* amorphous B0.77Sb0.17S0.06: ML-r²SCAN+rVV10 (remark: a learned potential made the glass) density ρ 4.85 g/cm3
* amorphous Hf0.45Si0.27Al0.17Zr0.11O1.92: ML-r²SCAN+rVV10 (remark: a learned potential made the glass) density ρ 6.10 g/cm3